Machine-learning estimates, not calculations

## Si, beryllium–nickel complex (Be$_\text{Si}$–Ni$_\text{i}$)
estimated HSE06 results
binding energy (positive if they attract) (Be_Si(-2) + Ni_i(0) + 2 h⁺ → Be_Si–Ni_i(0)): 1.15 eV

## polar orthorhombic HfO$_2$ (space group Pca2$_1$), carbon–tin complex (C$_\text{O}$–Sn$_\text{Hf}$)
estimated HSE06 results
binding energy (positive if they attract) (C_O(+2) + Sn_Hf(0) → C_O–Sn_Hf(+2)): 1.23 eV

## monoclinic ZrO2 (space group P21/c), Sr on Zr's site next to a vacancy of Zr
ML-estimated HSE06 results
binding energy (positive if they attract) (Sr_Zr(-2) + v_Zr(-2) → Sr_Zr–v_Zr(-4)): 0.74 eV

## β-Si3N4 (space group P63/m), As on Si's site next to a vacancy of Si
ML-estimated HSE06 results
binding energy (positive if they attract) (As_Si(+1) + v_Si(-3) → As_Si–v_Si(-2)): 2.19 eV

## β-Ga$_2$O$_3$, carbon–copper complex (C$_\text{O}$–Cu$_\text{i}$)
ML-estimated HSE06 results
binding energy (positive if they attract) (between neutral defects): 1.61 eV

## hafnon (HfSiO$_4$), nitrogen–titanium complex (N$_\text{O}$–Ti$_\text{Hf}$)
ML-HSE06 results
binding energy (positive if they attract) (Fermi level at the conduction band's bottom): -0.89 eV

## hexagonal BN, cobalt–sodium complex (Co$_\text{i}$–Na$_\text{i}$)
estimated HSE06 results
binding energy (positive if they attract) (Co_i(-1) + Na_i(+1) → Co_i–Na_i(0)): 2.15 eV

## HfZrO$_4$ (space group Pc), arsenic–cobalt complex (As$_\text{O}$–Co$_\text{i}$), ordered alloy
ML-estimated HSE06 results
binding energy (positive if they attract) (As_O(+2) + Co_i(+2) → As_O–Co_i(+4)): 0.12 eV

## hexagonal La$_2$O$_3$, iodine–phosphorus complex (I$_\text{O}$–P$_\text{O}$)
ML-HSE06 results
binding energy (positive if they attract) (I_O(+1) + P_O(-1) → I_O–P_O(0)): 0.67 eV

## sinoite (Si$_2$N$_2$O), carbon–phosphorus complex (C$_\text{O}$–P$_\text{Si}$)
estimated HSE06 results
binding energy (positive if they attract) (C_O(-1) + P_Si(+1) → C_O–P_Si(0)): 1.93 eV

## diamond (C), chromium–molybdenum complex (Cr$_\text{C}$–Mo$_\text{C}$)
estimated HSE06 results
binding energy (positive if they attract) (Cr_C(-1) + Mo_C(0) → Cr_C–Mo_C(-1)): 2.74 eV

## zinc-blende GaAs (space group F-43m), Be on Ga's site next to W on Ga's site
ML-estimated HSE06 results
binding energy (positive if they attract) (between neutral defects): 1.3 eV

## cubic Y$_2$O$_3$ (space group Ia$\bar{3}$), aluminum–scandium complex (Al$_\text{Y}$–Sc$_\text{Y}$)
ML-HSE06 results
binding energy (positive if they attract) (Al_Y(-1) + Sc_Y(0) → Al_Y–Sc_Y(-1)): 0.16 eV

## rhombohedral perovskite LaAlO$_3$, arsenic–lithium complex (As$_\text{La}$–Li$_\text{Al}$)
ML-estimated HSE06 results
binding energy (positive if they attract) (As_La(+2) + Li_Al(+1) → As_La–Li_Al(+3)): 0.79 eV

## GaN, beryllium–chlorine complex (Be$_\text{Ga}$–Cl$_\text{N}$)
surrogate HSE06 results
binding energy (positive if they attract) (Fermi level at the conduction band's bottom): 1.69 eV

## bixbyite In2O3 (space group Ia-3), C on In's site next to Fe on In's site
ML-predicted HSE06 results
binding energy (positive if they attract) (Fermi level at mid-gap): 0.28 eV

## alpha-Al$_2$O$_3$, gallium–selenium complex (Ga$_\text{Al}$–Se$_\text{O}$)
ML-predicted HSE06 results
binding energy (positive if they attract) (Ga_Al(0) + Se_O(+3) → Ga_Al–Se_O(+3)): 0.33 eV

## CaF2 (space group Fm-3m), Ge on Ca's site next to interstitial H
ML-predicted HSE06 results
binding energy (positive if they attract) (Ge_Ca(-2) + H_i(-1) → Ge_Ca–H_i(-3)): 0.39 eV

## 3C-SiC, indium–antimony complex (In$_\text{C}$–Sb$_\text{C}$)
ML-HSE06 results
binding energy (positive if they attract) (In_C(-1) + Sb_C(+1) → In_C–Sb_C(0)): 0.24 eV

## InP, arsenic–zinc complex (As$_\text{In}$–Zn$_\text{In}$)
estimated HSE06 results
binding energy (positive if they attract) (As_In(+2) + Zn_In(-1) → As_In–Zn_In(+1)): 0.59 eV

## ZnSe, yttrium–vacancy complex (Y$_\text{Zn}$–V$_\text{Zn}$)
surrogate HSE06 results
binding energy (positive if they attract) (Y_Zn(+1) + v_Zn(0) → Y_Zn–v_Zn(+1)): 0.42 eV

## wurtzite ZnO (space group P63mc), F on O's site next to interstitial vanadium (V, which isn't a vacancy)
ML-predicted HSE06 results
binding energy (positive if they attract) (F_O(+1) + vanadium_i(+2) → F_O–vanadium_i(+3)): -1.04 eV

## alpha-BeO, strontium–zinc complex (Sr$_\text{Be}$–Zn$_\text{Be}$)
estimated HSE06 results
binding energy (positive if they attract) (Sr_Be(0) + Zn_Be(+1) → Sr_Be–Zn_Be(+1)): 0.39 eV

## Ge, indium–sodium complex (In$_\text{Ge}$–Na$_\text{i}$)
surrogate HSE06 results
binding energy (positive if they attract) (In_Ge(-1) + Na_i(+1) → In_Ge–Na_i(0)): 0.42 eV

## AlN, chlorine–potassium complex (Cl$_\text{N}$–K$_\text{Al}$)
ML-HSE06 results
binding energy (positive if they attract) (Cl_N(+2) + K_Al(-2) → Cl_N–K_Al(0)): 2.76 eV

## low quartz (SiO$_2$), arsenic–sodium complex (As$_\text{Si}$–Na$_\text{Si}$)
surrogate HSE06 results
binding energy (positive if they attract) (As_Si(+1) + Na_Si(-2) → As_Si–Na_Si(-1)): 2.61 eV

## AlAs, tantalum–vacancy complex (Ta$_\text{Al}$–V$_\text{Al}$)
ML-estimated HSE06 results
binding energy (positive if they attract) (between neutral defects): 2.09 eV

## CuAu-I ordered InGaAs$_2$ (space group P$\bar{4}$m2), hafnium–yttrium complex (Hf$_\text{Ga}$–Y$_\text{Ga}$), ordered alloy
ML-estimated HSE06 results
binding energy (positive if they attract) (Hf_Ga(+1) + Y_Ga(0) → Hf_Ga–Y_Ga(+1)): 0.02 eV

## 2H-WS2 (space group P63/mmc), B on W's site next to interstitial F
surrogate HSE06 results
binding energy (positive if they attract) (B_W(0) + F_i(-1) → B_W–F_i(-1)): 0.45 eV

## alpha-quartz GeO$_2$ (space group P3$_1$21), phosphorus–titanium complex (P$_\text{Ge}$–Ti$_\text{Ge}$)
ML-estimated HSE06 results
binding energy (positive if they attract) (between neutral defects): 0.27 eV

## InGaZnO$_4$ (space group P2/m), lutetium–vacancy complex (Lu$_\text{Ga}$–V$_\text{O}$), ordered alloy
surrogate HSE06 results
binding energy (positive if they attract) (Fermi level at the conduction band's bottom): -0.03 eV